Calculated results with some random noise added

GaAs, complex of antisite gallium on the arsenic sublattice and the lithium interstitial (Ga_As–Li_i) by approximate HSE -> E_bind (Ga_As⁰ + Li_i⁺¹ ⇌ (Ga_As-Li_i)⁺¹, energy released on pairing) 0.5 eV
AlN, complex of a calcium atom occupying an aluminum lattice site and a hafnium atom occupying an aluminum lattice site (Ca_Al–Hf_Al) by approximate HSE -> E_bind (Ca_Al⁺¹ + Hf_Al⁺¹ ⇌ (Ca_Al-Hf_Al)⁺², energy released on pairing) 0.15 eV
bixbyite In2O3 in Ia-3, cubic, complex of a magnesium atom occupying an indium lattice site and a titanium atom occupying an indium lattice site (Mg_In–Ti_In) by approximate HSE -> E_bind (Mg_In⁰ + Ti_In⁺¹ ⇌ (Mg_In-Ti_In)⁺¹, energy released on pairing) 0.17 eV
monoclinic HfO2 in P21/c, C on O's site next to interstitial F by approximate HSE (remark: C_O–F_i(+1) can rearrange into a lower defect; C_O–F_i can rearrange into a lower defect; F_i can rearrange into a lower defect) -> E_bind (C_O⁺² + F_i⁻¹ ⇌ (C_O-F_i)⁺¹, energy released on pairing) 2.35 eV
HfZrO4 in Pc, N on O's site next to N on O's site, an ordered alloy by approximate HSE -> (+1/-2) transition level below the conduction band 3.43 eV
Si, complex of substitutional boron and the copper interstitial (B_Si–Cu_i) by approximate HSE -> E_bind (neutral pair from neutral constituents, energy released on pairing) 1.65 eV
4H-SiC, complex of a phosphorus atom occupying a silicon lattice site and a vacancy on the carbon sublattice (P_Si–V_C) by approximate HSE -> (+3/+2) triple donor level above the valence band 0.97 eV
Cu2O in Pn-3m, Zn on Cu's site by approximate HSE -> (0/-1) acceptor level above the valence band 1.91 eV
cassiterite (SnO2), complex of an indium atom occupying a tin lattice site and an indium atom occupying a tin lattice site (In_Sn–In_Sn) by approximate HSE -> E_bind (In_Sn⁰ + In_Sn⁺¹ ⇌ (In_Sn-In_Sn)⁺¹, energy released on pairing) 0.39 eV
ordered crystalline InGaZnO4, diffusion of interstitial silver, singly positive by approximate r²SCAN -> [0 1 0] migration barrier 0.33 eV
GaN, complex of a vacancy on the nitrogen sublattice and the hydrogen interstitial (V_N–H_i) by approximate HSE -> E_bind (V_N⁺¹ + H_i⁻¹ ⇌ (V_N-H_i)⁰, energy released on pairing) 1.83 eV
hexagonal La2O3, complex of an aluminum atom occupying a lanthanum lattice site and a hafnium atom occupying a lanthanum lattice site (Al_La–Hf_La) by approximate HSE (remark: the host may rearrange around Al_La–Hf_La(+2)) -> E_bind (Al_La⁺¹ + Hf_La⁺¹ ⇌ (Al_La-Hf_La)⁺², energy released on pairing) 0.13 eV
tetragonal SrTiO3, complex of a scandium atom occupying a titanium lattice site and a scandium atom occupying a titanium lattice site (Sc_Ti–Sc_Ti) by approximate HSE (remark: sensitive to the host's soft mode; the perfect host can distort, which the reference lacks) -> E_bind (neutral pair from neutral constituents, energy released on pairing) 0.28 eV
beta-Ga2O3, complex of a lithium atom occupying a gallium lattice site and a nitrogen atom occupying an oxygen lattice site (Li_Ga–N_O) by approximate HSE -> (+1/0) donor level above the valence band 2.2 eV
2H-WSe2, complex of a nitrogen atom occupying a selenium lattice site and a niobium atom occupying a tungsten lattice site (N_Se–Nb_W) by approximate HSE -> E_bind (N_Se⁻¹ + Nb_W⁻¹ ⇌ (N_Se-Nb_W)⁻², energy released on pairing) -0.3 eV
CaF2 in Fm-3m, La on Ca's site next to La on Ca's site by approximate HSE -> E_bind (La_Ca⁺¹ + La_Ca⁺¹ ⇌ (La_Ca-La_Ca)⁺², energy released on pairing) -0.96 eV
zinc-blende AlAs in F-43m, O on As's site next to a vacancy of As by approximate HSE (remark: the host may rearrange around O_As–v_As(0); O_As–v_As can rearrange into a lower defect) -> E_bind (O_As⁺¹ + V_As⁻¹ ⇌ (O_As-V_As)⁰, energy released on pairing) 1.42 eV
zinc blende BN, diffusion of interstitial aluminum, singly positive by approximate r²SCAN (remark: At the highest saddle the closed shell isn't the lowest electronic state) -> E_mig for 3D diffusion 3.8 eV
sapphire (Al2O3), complex of a carbon atom occupying an oxygen lattice site and a chlorine atom occupying an oxygen lattice site (C_O–Cl_O) by approximate HSE (remark: C_O–Cl_O(+7) has rearranged away from the named sites; C_O–Cl_O(+7) may not be converged; the host may rearrange around C_O–Cl_O(+7); C_O(+6) may not be converged) -> E_bind (C_O⁺⁶ + Cl_O⁺¹ ⇌ (C_O-Cl_O)⁺⁷, energy released on pairing) -2.18 eV
2H-WS2, complex of a carbon atom occupying a sulfur lattice site and a molybdenum atom occupying a tungsten lattice site (C_S–Mo_W) by approximate HSE -> E_bind (C_S⁻² + Mo_W⁰ ⇌ (C_S-Mo_W)⁻², energy released on pairing) 0.35 eV
monoclinic ZrO2, complex of a magnesium atom occupying a zirconium lattice site and a silicon atom occupying a zirconium lattice site (Mg_Zr–Si_Zr) by approximate HSE (remark: the host may rearrange around Mg_Zr–Si_Zr(+1); a lower state of Mg_Zr–Si_Zr(+1) may be missing; the host may rearrange around Mg_Zr(+2)) -> E_bind (Fermi level at the host's own trapped hole's level, energy released on pairing) 0.46 eV
GaP, diffusion of interstitial bromine, singly positive by approximate HSE -> E_mig for 3D diffusion 0.8 eV
garnet Y3Al5O12, diffusion of oxygen-site nitrogen via oxygen vacancies, singly negative by approximate r²SCAN (remark: At the highest saddle the closed shell isn't the lowest electronic state) -> [1 -1 -1] migration barrier 3.42 eV
cubic Y2O3, complex of a nitrogen atom occupying an oxygen lattice site and a vacancy on the oxygen sublattice (N_O–V_O) by approximate HSE -> E_bind (N_O⁻¹ + V_O⁺² ⇌ (N_O-V_O)⁺¹, energy released on pairing) 0.95 eV
diamond (C), complex of substitutional magnesium and substitutional phosphorus (Mg_C–P_C) by approximate HSE -> (0/-1) acceptor level above the valence band 3.07 eV
alpha-quartz SiO2, complex of a tin atom occupying a silicon lattice site and the lithium interstitial (Sn_Si–Li_i) by approximate HSE (remark: the host may rearrange around Sn_Si–Li_i(-1); the host may rearrange around Li_i(-1)) -> E_bind (Sn_Si⁰ + Li_i⁻¹ ⇌ (Sn_Si-Li_i)⁻¹, energy released on pairing) 3.84 eV
beta-Si3N4, complex of an oxygen atom occupying a nitrogen lattice site and a vacancy on the silicon sublattice (O_N–V_Si) by approximate HSE (remark: the host may rearrange around O_N–v_Si(0); the host may rearrange around O_N–v_Si(-1); O_N–v_Si can rearrange into a lower defect) -> (0/-1) acceptor level above the valence band 0.99 eV
ZnO, complex of a nitrogen atom occupying an oxygen lattice site and the lithium interstitial (N_O–Li_i) by approximate HSE -> E_bind (N_O⁻¹ + Li_i⁺¹ ⇌ (N_O-Li_i)⁰, energy released on pairing) 0.79 eV
MgO, complex of a gallium atom occupying a magnesium lattice site and a scandium atom occupying a magnesium lattice site (Ga_Mg–Sc_Mg) by approximate HSE -> (0/-1) acceptor level above the valence band 6.51 eV
C-type Sc2O3, complex of a fluorine atom occupying an oxygen lattice site and a nitrogen atom occupying an oxygen lattice site (F_O–N_O) by approximate HSE -> E_bind (F_O⁺¹ + N_O⁰ ⇌ (F_O-N_O)⁺¹, energy released on pairing) -0.03 eV
CdTe, diffusion of interstitial bromine, singly positive by approximate r²SCAN -> E_mig for 3D diffusion 0.95 eV